| crystal | space group | case | functional | remark | result |
|---|---|---|---|---|---|
| MgTi4V7GaO24 | Pm | - | ML-r2SCAN+U+rVV10 | - | predicted band gap 0.8 eV |
| BaNiB2O5 | P1 | neutral O vacancy, O-rich | ML-PBEsol | - | formation energy 5.2 eV |
| Cs5SiP3(101) slab | Pnma, orthorhombic | from the bulk band edges | ML-HSE06 | - | ionization potential 2.1 eV |
| Ir(111)/Sc2O3(110) (bixbyite type) interface | - | - | ML-r2SCAN+rVV10 with HSE06 band edges | - | electron barrier 2.8 eV |
| Au2Ag(112) slab | I4/mmm, tetragonal | - | ML-r2SCAN | - | surface energy 0.9 J/m2 |
| a-Al–Ge–La–O (16.6 at.% Al, 11.7 at.% Ge, 9.4 at.% La and 62.3 at.% O) | - | - | ML-r2SCAN | a learned potential made the glass | static dielectric constant 12 |
| RbLi(NH2)2 | Pnma | - | ML-r2SCAN+rVV10 | - | hole mass 2.9 m_e |
| Sr2FeGe2O7 | P21212, orthorhombic | - | ML-r2SCAN+U and HSE06 | - | static dielectric constant 10 |